Surrogate-model predictions

## m-HfO₂, Fe at an interstitial site neighboring a Sc atom occupying a Hf lattice site
ML-HSE06 results
remark: shallow levels aren't counted
ε(-2/-3) − Ev: 5.67 eV

## α-quartz O₂Si, O interstitial neighboring N at an interstitial site
ML-predicted HSE06 results
remark: shallow levels aren't counted
ε(0/-1) − Ev: 4.05 eV